At the ML model of a dielectric-dependent hybrid + SOC level, the Y0.5Bi0.5Ga0.25Lu0.75O3/NaSbO3 interface, strained to K0.5Na0.5NbO3 (001) (remark: this method failed a lab check) shows a valence band lineup (Y0.5Bi0.5Ga0.25Lu0.75O3 measured from NaSbO3) of 1.8 eV.
According to an ML model of a dielectric-dependent hybrid + SOC, the Sr0.5Pb0.5HfO3/SrZr0.25Hf0.75O3 interface, strained to K0.5Ag0.5TaO3 (001) (remark: this method failed a lab check) has a valence band lineup (Sr0.5Pb0.5HfO3 measured from SrZr0.25Hf0.75O3) of 1.3 eV.
According to an ML model of a dielectric-dependent hybrid + SOC, the BaTiO3/SrZr0.25Ti0.75O3 interface, strained to SrTiO3 (001) (remark: this method failed a lab check) has a valence band lineup (BaTiO3 measured from SrZr0.25Ti0.75O3) of 0.4 eV.
According to an ML model of a dielectric-dependent hybrid + SOC, the β-Al0.25In0.25Ga1.5O3/β-(In0.125Ga0.875)2O3 interface, strained to β-In0.25Ga1.75O3 (010) (remark: this method failed a lab check) has a valence band lineup (β-Al0.25In0.25Ga1.5O3 measured from β-In0.25Ga1.75O3) of 0.0 eV.
According to an ML model of a dielectric-dependent hybrid + SOC, the β-(Al0.375Ga0.625)2O3/β-Al0.25In0.5Ga1.25O3 interface, strained to β-Al1.25In0.25Ga0.5O3 (010) (remark: this method failed a lab check) has a valence band lineup (β-Al0.75Ga1.25O3 measured from β-Al0.25In0.5Ga1.25O3) of -0.2 eV.
At the ML model of a dielectric-dependent hybrid + SOC level, the NaTa0.25Nb0.75O3/PbTiO3 interface, strained to LaInO3 (001) (remark: this method failed a lab check) shows a valence band lineup (NaTa0.25Nb0.75O3 measured from PbTiO3) of -0.8 eV.
According to an ML model of a dielectric-dependent hybrid + SOC, the Sr0.5Pb0.5HfO3/La0.5Bi0.5ScO3 interface, strained to SrTiO3 (001) (remark: this method failed a lab check) has a valence band lineup (Sr0.5Pb0.5HfO3 measured from La0.5Bi0.5ScO3) of 0.0 eV.
According to an ML model of a dielectric-dependent hybrid + SOC, the SrSnO3/SrZr0.75Ti0.25O3 interface, strained to NdScO3 (001) (remark: this method failed a lab check) has a valence band lineup (SrSnO3 measured from SrZr0.75Ti0.25O3) of -0.4 eV.
According to an ML model of a dielectric-dependent hybrid + SOC, the KTaO3/Ba0.5Sr0.5TiO3 interface, strained to LaGa0.75Sc0.25O3 (001) (remark: this method failed a lab check) has a valence band lineup (KTaO3 measured from Ba0.5Sr0.5TiO3) of -0.5 eV.
At the ML model of a dielectric-dependent hybrid + SOC level, β-AlIn0.25Ga0.75O3/β-Ga2O3 on β-Al0.25Ga1.75O3(010) (remark: this method failed a lab check) shows a valence band lineup (β-AlIn0.25Ga0.75O3 measured from β-Ga2O3) of -0.1 eV.
According to an ML model of a dielectric-dependent hybrid + SOC, SrHfO3/PbHfO3 on BaSn0.5Ge0.5O3(001) (remark: this method failed a lab check) has a valence band lineup (SrHfO3 measured from PbHfO3) of -1.2 eV.
According to an ML model of a dielectric-dependent hybrid + SOC, the La0.5Bi0.5Al0.75Sc0.25O3/KNbO3 interface, strained to AgNbO3 (001) (remark: this method failed a lab check) has a valence band lineup (La0.5Bi0.5Al0.75Sc0.25O3 measured from KNbO3) of 0.4 eV.
According to an ML model of a dielectric-dependent hybrid + SOC, the Sr0.5Pb0.5TiO3/BiLuO3 interface, strained to NdScO3 (001) (remark: this method failed a lab check) has a valence band lineup (Sr0.5Pb0.5TiO3 measured from BiLuO3) of -0.2 eV.
At the ML model of a dielectric-dependent hybrid + SOC level, the Ca0.5Pb0.5TiO3/SrZrO3 interface, strained to Ba0.5Pb0.5Ti0.25Ge0.75O3 (001) (remark: this method failed a lab check) shows a valence band lineup (Ca0.5Pb0.5TiO3 measured from SrZrO3) of 1.8 eV.
According to an ML model of a dielectric-dependent hybrid + SOC, SrGeO3/YSc0.5In0.5O3 on PrScO3(001) (remark: this method failed a lab check) has a valence band lineup (SrGeO3 measured from YSc0.5In0.5O3) of 0.2 eV.
According to an ML model of a dielectric-dependent hybrid + SOC, the LaScO3/CaZr0.5Ti0.5O3 interface, strained to PbTiO3 (001) (remark: this method failed a lab check) has a valence band lineup (LaScO3 measured from CaZr0.5Ti0.5O3) of 0.3 eV.
At the ML model of a dielectric-dependent hybrid + SOC level, β-Al0.5In0.5GaO3/β-AlGaO3 on β-Ga2O3(010) (remark: this method failed a lab check) shows a valence band lineup (β-Al0.5In0.5GaO3 measured from β-AlGaO3) of 0.2 eV.
At the ML model of a dielectric-dependent hybrid + SOC level, the SrSnO3/BaSn0.25Ti0.75O3 interface, strained to SrTiO3 (001) (remark: this method failed a lab check) shows a valence band lineup (SrSnO3 measured from BaSn0.25Ti0.75O3) of -0.7 eV.
At the ML model of a dielectric-dependent hybrid + SOC level, the K0.5Ag0.5TaO3/La0.5Bi0.5In0.5Lu0.5O3 interface, strained to SrHf0.75Ti0.25O3 (001) (remark: this method failed a lab check) shows a valence band lineup (K0.5Ag0.5TaO3 measured from La0.5Bi0.5In0.5Lu0.5O3) of -0.7 eV.
According to an ML model of a dielectric-dependent hybrid + SOC, the β-Al0.75In0.25GaO3/β-AlGaO3 interface, strained to β-In2O3 (−201) (remark: this method failed a lab check) has a valence band lineup (β-Al0.75In0.25GaO3 measured from β-AlGaO3) of 0.1 eV.
At the ML model of a dielectric-dependent hybrid + SOC level, Sr0.5Ca0.5SnO3/CaSnO3 on GdScO3(001) (remark: this method failed a lab check) shows a valence band lineup (Sr0.5Ca0.5SnO3 measured from CaSnO3) of 0.0 eV.
According to an ML model of a dielectric-dependent hybrid + SOC, LaGaO3/NaSbO3 on LaGaO3(001) (remark: this method failed a lab check) has a valence band lineup (LaGaO3 measured from NaSbO3) of 0.7 eV.
According to an ML model of a dielectric-dependent hybrid + SOC, the β-(Al0.625Ga0.375)2O3/β-Ga2O3 interface, strained to β-Al0.25In0.25Ga1.5O3 (010) (remark: this method failed a lab check) has a valence band lineup (β-Al1.25Ga0.75O3 measured from β-Ga2O3) of -0.1 eV.
According to an ML model of a dielectric-dependent hybrid + SOC, the Ca0.5Pb0.5Zr0.25Ti0.75O3/PbSnO3 interface, strained to BaTiO3 (001) (remark: this method failed a lab check) has a valence band lineup (Ca0.5Pb0.5Zr0.25Ti0.75O3 measured from PbSnO3) of 0.7 eV.
According to an ML model of a dielectric-dependent hybrid + SOC, the KTaO3/Y0.5Bi0.5ScO3 interface, strained to SrZr0.75Ge0.25O3 (001) (remark: this method failed a lab check) has a valence band lineup (KTaO3 measured from Y0.5Bi0.5ScO3) of -0.7 eV.
According to an ML model of a dielectric-dependent hybrid + SOC, the BaHf0.25Ti0.75O3/LaGa0.25Sc0.75O3 interface, strained to LaScO3 (001) (remark: this method failed a lab check) has a valence band lineup (BaHf0.25Ti0.75O3 measured from LaGa0.25Sc0.75O3) of 0.1 eV.
According to an ML model of a dielectric-dependent hybrid + SOC, the LaInO3/PbZrO3 interface, strained to CaZr0.75Ti0.25O3 (001) (remark: this method failed a lab check) has a valence band lineup (LaInO3 measured from PbZrO3) of -0.6 eV.
At the ML model of a dielectric-dependent hybrid + SOC level, SrZr0.25Ti0.75O3/YScO3 on SrZrO3(001) (remark: this method failed a lab check) shows a valence band lineup (SrZr0.25Ti0.75O3 measured from YScO3) of 0.2 eV.
According to an ML model of a dielectric-dependent hybrid + SOC, β-In0.25Ga1.75O3/β-Al1.5In0.5O3 on β-Al0.5In0.25Ga1.25O3(001) (remark: this method failed a lab check) has a valence band lineup (β-In0.25Ga1.75O3 measured from β-Al1.5In0.5O3) of 0.3 eV.
According to an ML model of a dielectric-dependent hybrid + SOC, β-Al0.75Ga1.25O3/β-Al1.25Ga0.75O3 on β-Al1.5In0.25Ga0.25O3(010) (remark: this method failed a lab check) has a valence band lineup (β-Al0.75Ga1.25O3 measured from β-Al1.25Ga0.75O3) of 0.1 eV.
According to an ML model of a dielectric-dependent hybrid + SOC, the PbHf0.75Ti0.25O3/BaTiO3 interface, strained to Sr0.5Pb0.5SnO3 (001) (remark: this method failed a lab check) has a valence band lineup (PbHf0.75Ti0.25O3 measured from BaTiO3) of 0.6 eV.
At the ML model of a dielectric-dependent hybrid + SOC level, BaTiO3/Ba0.5Ca0.5TiO3 on BaSnO3(001) (remark: this method failed a lab check) shows a valence band lineup (BaTiO3 measured from Ba0.5Ca0.5TiO3) of 0.1 eV.